Output of a DFT surrogate for materials that may not exist (not first-principles results)

[ML-r2SCAN+rVV10] LiIn₃As₂S₂ (P4̄m2), for T = 300 K: lattice thermal conductivity κL for 100 nm grains = 4.5 W/m-K
[ML-hybrid DFT (HSE06)] LiScSn (F4̄3m): mass density = 3.73 g/cm3
[ML-DFT (r2SCAN)] Th₅As₄H₈ (C2): atomic volume = 15.8 Å³ per atom
[ML-DFT (r2SCAN)] Ca₂ScAg₃ (P4/mmm): reflectivity at 450 nm = 48.1 %